# Machine-learning estimates for known or invented materials (not simulated directly)

ML-r2SCAN+U run on Na3NiFeSc3O8 in C2, #5 finished: rigidity modulus = 75 GPa
ML-DFT (PBEsol) run on chromium zirconium nitride (Cr2Zr2N3) in C2/m, #12 finished: rigidity modulus = 142 GPa
ML-r2SCAN+rVV10 run on CsAsSeS5 in Pmn21, #31 finished: rigidity modulus = 5.7 GPa
ML-r2SCAN meta-GGA run on Pt2NiGa in Pmmn finished: rigidity modulus = 61 GPa
ML-r2SCAN meta-GGA run on Sc5MnIn2Cu9Mo2Pt in R-3m finished: rigidity modulus = 49 GPa
ML-r2SCAN meta-GGA run on HfPdOGa in F-43m, #216 finished: rigidity modulus = 32.7 GPa
ML-r2SCAN meta-GGA run on intermetallic Ca4PuMg2Sn2 in Cmmm, #65 finished: rigidity modulus = 24.4 GPa
ML-r2SCAN+rVV10 run on Ca4SnP4 in P42/nmc finished: rigidity modulus = 28.9 GPa
ML-r2SCAN meta-GGA run on MnCu3Si2Rh3 in Pm finished: rigidity modulus = 69 GPa
ML-r2SCAN meta-GGA run on intermetallic Sr3IrAu in C2/m, #12 finished: rigidity modulus = 13.7 GPa
ML-r2SCAN meta-GGA run on K2MgF6 in Fm-3m finished: rigidity modulus = 11.3 GPa
ML-r2SCAN meta-GGA run on CaBS3 in P1, #1 finished: rigidity modulus = 12.5 GPa
ML-r2SCAN meta-GGA run on Hf2TaB6 in P6/mmm finished: rigidity modulus = 241 GPa
ML-DFT-LDA run on La3C2Y in P-3m1, #164 finished: rigidity modulus = 16.4 GPa
ML-r2SCAN meta-GGA run on RuTeO3 in P41, #76 finished: rigidity modulus = 34.3 GPa
ML-r2SCAN+rVV10 run on Na4Cd2Bi2S in I4/mmm finished: rigidity modulus = 16.4 GPa